Output of a DFT surrogate for real and hypothetical materials (not first-principles results):

| compound | space group | case | method | remark | result |
|---|---|---|---|---|---|
| hexagonal rubidium ferrite | #190 | - | ML-HSE | - | electronic permittivity 3.2 |
| bilayer HfGeTe4 | - | - | ML-r²SCAN+rVV10 | this method failed a lab check | work of separation 0.35 J/m² |
| triclinic Zn7Co14Cu2O29 | #2 | - | ML-r²SCAN, quasi-harmonic to first order | - | mean linear thermal expansion at 300 K by r2SCAN 6 10⁻⁶/K |
| triclinic Hf9Zr7Sc4Zn3 | #2 | - | ML-r²SCAN | - | bulk modulus 92 GPa |
| orthorhombic LiBaMnO3 | #63 | - | ML-r²SCAN | - | energy of formation -2.4 eV/atom |
| Zr4B3N | Imm2 | - | ML-r²SCAN | - | mean linear thermal expansion at 300 K 6 ppm/K |
| monoclinic La4AuSe2S | #10 | - | ML-r²SCAN+rVV10 | - | plasma frequency 2.5 eV |
| SrV3Mn8O16 | Pmn21 | - | ML-r²SCAN+U | - | estimated band gap 1.2 eV |
| monoclinic Al4HfS8 | #10 | - | ML-r²SCAN+rVV10 | without LO-TO splitting | top optical phonon 490 cm-1 |
| orthorhombic Ca5C3 | #65 | - | ML-r²SCAN | - | bulk modulus 34 GPa |
| orthorhombic Ba6Sc3NbS14 | #62 | - | ML-r²SCAN | - | bulk modulus 52 GPa |
| BaO2(110)/KLaO2(0001) heterojunction | - | - | ML-r²SCAN+rVV10 with HSE06 band edges | - | valence offset (film less substrate) -1.2 eV |
| Ca2NbHfBi4 | P2/m | - | ML-r²SCAN+rVV10 | - | plasma frequency 2.7 eV |
| non-crystalline germanium-antimony-tellurium (16 at.% Ge, 38 at.% Sb and 46 at.% Te) | - | - | ML-r²SCAN+rVV10 | a learned potential made the glass | density 5.8 g/cm³ |
| CaNiC | P42/mmc | (104) surface | ML-r²SCAN | - | work function 3.2 eV |
| single-layer HfSe2/Cu(100) interface | - | - | ML-r²SCAN+rVV10 with HSE06 band edges | this method failed a lab check | electron barrier 0.2 eV |
| PtPb4 on diamond(110) | - | - | ML-r²SCAN with HSE06 band edges | this method failed a lab check | electron barrier 4.0 eV |
| orthorhombic Na6ZnBAs3Se | #50 | - | ML-HSE | - | estimated band gap 1.8 eV |
| monoclinic Mn2Zn6Ge(31-1) surface | #12 | - | ML-r²SCAN | - | work function 4.4 eV |
| In0.625Al0.375As0.75P0.25/In0.8125Al0.1875As0.0625P0.9375 on a (001) AlP0.5Sb0.5 substrate | - | - | ML-HSE06 + spin-orbit coupling | this method failed a lab check | hole barrier from the first layer into the second 0.3 eV |
| BaAuAl | Pnma | - | ML-r²SCAN | - | bulk modulus 46 GPa |
| CsLi2YP2 | P-3m1 | - | ML-HSE06 with spin-orbit coupling where it matters, over all directions | - | mean electron mass 0.5 m_e |
| cubic ScAg2Ga(110) surface | #225 | - | ML-r²SCAN | - | work function 4.1 eV |
| monolayer ZrNCl on Ti(0001) | - | - | ML-r²SCAN+rVV10 with HSE06 band edges | this method failed a lab check | electron barrier -0.2 eV |